Rough figures, taken from calculations and perturbed at random

approximate HSE06 gives the C_O-Ca_Al pair in α-Al2O3 a pair binding energy (C_O(0) + Ca_Al(-1) → C_O–Ca_Al(-1)) of -0.06 eV.

approximate HSE06 predicts that B on C's site next to a vacancy of Si in 3C-SiC [F-43m] (remark: B_C–v_Si(0) can rearrange into a lower defect; v_Si can rearrange into a lower defect) has a binding energy (positive if they attract) (between neutral defects) of 1.74 eV.

approximate HSE06 predicts that the nearest-neighbour pair of the N interstitial and the N interstitial in 2H-AlN (remark: the host may rearrange around N_i–N_i(-4); N_i–N_i(-4) may not be converged) has a binding energy of the complex formed via N_i(-3) + N_i(-1) → N_i–N_i(-4) of 0.01 eV.

approximate HSE06 predicts that substitutional Sr on the Hf site adjacent to Nb substituting for Hf in baddeleyite-type HfO2 (remark: the host may rearrange around Nb_Hf–Sr_Hf(+2); a lower state of Nb_Hf–Sr_Hf(+2) may be missing; the host may rearrange around Sr_Hf(+1)) has a binding energy for Nb_Hf(+1) + Sr_Hf(+1) → Nb_Hf–Sr_Hf(+2) of -0.08 eV.

approximate HSE06 predicts that a complex of Be replacing a C atom and O replacing a C atom in C [Fd-3m] has a binding energy (Fermi level at the conduction band's bottom) of 1.53 eV.

approximate HSE06 gives a vacant In site beside Ga at an In site in cubic In2O3 a binding energy with the Fermi level at the conduction band's bottom of 0.04 eV.

approximate HSE06 gives Sn on the Ga site beside Si at a Ga site in wurtzite GaN a binding energy (positive if they attract) (Si_Ga(+1) + Sn_Ga(+1) → Si_Ga–Sn_Ga(+2)) of -0.46 eV.

approximate HSE06 predicts that the Be_Ga-Ge_Ga pair in β-Ga2O3 has a binding energy, neutral complex from neutral partners of 3.26 eV.